Estimates from a network trained on simulations for known or invented materials (not first-principles results):

| formula | theory | remark | electron barrier [eV] |
|---|---|---|---|
| Hf2Pd on H-terminated diamond(110) | ML-r2SCAN with HSE06 band edges | this method failed a lab check | 4.88 |
| NbH2/4H-SiC(0001) interface | ML-r2SCAN with HSE06 band edges | this method failed a lab check | 0.63 |